Estimated by a model fitted to DFT

ML-predicted r2SCAN predicts that Ti on Zn moving with a neighbouring V_Zn in the 0 charge state in ZnSe (space group F-43m) (zinc-blende) has a migration energy of 1.52 eV.

ML-estimated HSE06 predicts that the +1 state of interstitial Mn atoms in Al2O3 (space group C2/m) (θ-phase) has a diffusion barrier of 0.36 eV.

estimated HSE06 predicts that the -4 state of Fe(Ga) diffusing via V(Ga) in GaN (space group P63mc) (wurtzite) has a migration barrier of 2.13 eV.

ML-predicted r2SCAN gives C_int in the 0 charge state in hexagonal La2O3 a long-range migration barrier of 1.55 eV.

ML-predicted r2SCAN gives the +1 state of diffusing W interstitials in ZnTe (space group F-43m) (zinc-blende) a long-range migration barrier of 1.12 eV.

ML-predicted HSE06 predicts that O-site Si with an adjacent O vacancy carrying total charge -2 in ZrO2 (space group P21/c) (monoclinic) has a migration barrier of 3.14 eV.

estimated HSE06 predicts that migration of interstitial bromine in HfO2 (space group P21/c) (monoclinic, charge +3) has a diffusion barrier of 2.46 eV.

ML-estimated HSE06 gives the K_C–V_C complex in the +1 charge state in diamond an energy barrier for diffusion (excluding formation) of 8.65 eV.

ML-predicted HSE06 predicts that As_C–V_C pair in the +1 charge state in 3C-SiC has a migration barrier of 5.6 eV.

ML-estimated r2SCAN gives Cr(i) [0] in zinc-blende BAs a hopping barrier for long-range diffusion of 2.28 eV.

ML-predicted HSE06 predicts that mobile interstitial Pt [+2] in zircon, ZrSiO4 has an energy barrier for diffusion (excluding formation) of 1.13 eV.

estimated r2SCAN predicts that Cu migration by the interstitial mechanism in BN (space group F-43m) (zinc-blende, charge +2) has a hopping barrier for long-range diffusion of 1.05 eV.

surrogate HSE06 gives Sn(Ca) diffusing via V(Ca) in charge state 0 in CaF2 (space group Fm-3m) (fluorite-type) a migration energy of 2.35 eV.

estimated HSE06 predicts that interstitial Co atoms, q = +1 in SiGe (space group F-43m) (ordered zinc-blende) has a long-range migration barrier of 0.71 eV.

ML-predicted HSE06 gives interstitial Au diffusion in LiTaO3 (space group R3c) (rhombohedral, charge -1) a kinetic barrier to long-range diffusion of 1.18 eV.

estimated r2SCAN predicts that the interstitial Pt atom carrying total charge +2 in YF3 (space group Pnma) (orthorhombic) has a rate-limiting migration barrier of 1.93 eV.